Task: estimate the ML-DD-RSH-CAM result for a missing N atom (VN) in lanthanum iron nitride (La2FeN3) in #71 (remark: further charges may be stable).
Answer: (0/+1) donor level above the valence band 1.02 eV

Task: estimate the ML-HSE06 result for Br substituting for Se (BrSe) in Ba2B4Se13 in #14 (remark: further charges may be stable).
Answer: (0/+1) donor level above the valence band 0.83 eV

Q: What does ML-r2SCAN with HSE06 band edges give for Zr substituting for In (ZrIn) in indium niobium oxide (InNbO4) in #141 (remark: further charges may be stable)?
A: The (0/+1) donor level above the valence band is 4.34 eV.

Q: What does ML-HSE06 give for Si substituting for Al (SiAl) in gallium aluminum arsenide (GaAl2As3) in #9 (remark: further charges may be stable)?
A: The (0/+1) donor level above the valence band is 2.02 eV.

Q: What does ML-r2SCAN with HSE06 band edges give for Sn on W's site in Ti3WN6 in R-3 (remark: further charges may be stable)?
A: The (0/+1) donor level above the valence band is 0.34 eV.

Q: What does ML-r2SCAN with HSE06 band edges give for interstitial O in C10H7O5W in P-1 (remark: further charges may be stable)?
A: The (0/+1) donor level above the valence band is 0.52 eV.

Q: What does ML-HSE06 give for antisite Mg on the Hg sublattice (MgHg) in magnesium mercury zinc oxide (Mg24HgZn7O32) in #221 (remark: further charges may be stable)?
A: The (0/+1) donor level above the valence band is 0.01 eV.

Task: estimate the ML-HSE06 result for As vacancy in MgHgSi2As4 in I-4 (remark: further charges may be stable).
Answer: (0/+1) donor level above the valence band 0.49 eV

Q: What does ML-r2SCAN+rVV10 with HSE06 band edges give for interstitial S (S_{i}) in lanthanum dysprosium sulfide (LaDy3S6) in #11 (remark: further charges may be stable; 4f levels left out)?
A: The (0/+1) donor level above the valence band is 0.38 eV.

Task: estimate the ML-r2SCAN with HSE06 band edges result for Ti substituting for Al (TiAl) in Al2SiO5 in #2 (remark: further charges may be stable).
Answer: (0/+1) donor level above the valence band 3.78 eV

Q: What does ML-HSE06 give for N substituting for O (NO) in lutetium tantalum tungsten oxide (Lu3Ta3W2O18) in #2 (remark: further charges may be stable)?
A: The (0/+1) donor level above the valence band is 1.75 eV.

Task: estimate the ML-HSE06 result for a missing S atom (VS) in scandium sulfide (Sc2S3) in #70 (remark: further charges may be stable).
Answer: (0/+1) donor level above the valence band 1.99 eV

Task: estimate the ML-r2SCAN with HSE06 band edges result for interstitial Sr (Sr_{i}) in strontium copper phosphide (SrCuP) in #194 (remark: further charges may be stable).
Answer: (0/+1) donor level above the valence band 0.49 eV

Q: What does ML-r2SCAN with HSE06 band edges give for antisite As on the Te sublattice (AsTe) in Ba4As2Te in #9 (remark: further charges may be stable)?
A: The (0/+1) donor level above the valence band is 0.11 eV.

Q: What does ML-r2SCAN with HSE06 band edges give for interstitial Be (Be_{i}) in Mg3BeIn2Sb2O12 in #32 (remark: further charges may be stable)?
A: The (0/+1) donor level above the valence band is 3.90 eV.

Q: What does ML-r2SCAN with HSE06 band edges give for Sb on Sn's site in Sr2Sn in Pnma (remark: further charges may be stable)?
A: The (0/+1) donor level above the valence band is 0.57 eV.

Q: What does ML-HSE06 give for Cd on Se's site in Mg3TeSe2 in Cc (remark: further charges may be stable)?
A: The (0/+1) donor level above the valence band is 1.82 eV.

Q: What does ML-DD-RSH-CAM give for antisite Ga on the Sr sublattice (GaSr) in strontium gallium phosphide (Sr3Ga2P4) in #15 (remark: further charges may be stable)?
A: The (0/+1) donor level above the valence band is 0.67 eV.

Q: What does ML-DD-RSH-CAM give for a missing Te atom (VTe) in Na16Li8PoTe2N6 in #109 (remark: further charges may be stable)?
A: The (0/+1) donor level above the valence band is 1.81 eV.

Q: What does ML-r2SCAN+rVV10 with HSE06 band edges give for I substituting for Te (ITe) in Mg4Te3Se in #31 (remark: further charges may be stable)?
A: The (0/+1) donor level above the valence band is 3.20 eV.

Q: What does ML-r2SCAN with HSE06 band edges give for H at an interstitial site (H_{i}) in Ag2HgGeS4 in #7 (remark: further charges may be stable)?
A: The (0/+1) donor level above the valence band is 1.53 eV.

Q: What does ML-HSE06 give for interstitial Pb in PbZnO2 in R-3m (remark: further charges may be stable)?
A: The (0/+1) donor level above the valence band is 1.83 eV.

Q: What does ML-HSE06 give for interstitial Ag (Ag_{i}) in silver magnesium tin selenide (Ag2MgSnSe4) in #82 (remark: further charges may be stable)?
A: The (0/+1) donor level above the valence band is 1.30 eV.

Q: What does ML-r2SCAN+rVV10 with HSE06 band edges give for Y substituting for Na (YNa) in sodium palladium tin selenide (Na2PdSnSe4) in #140 (remark: further charges may be stable)?
A: The (0/+1) donor level above the valence band is 1.48 eV.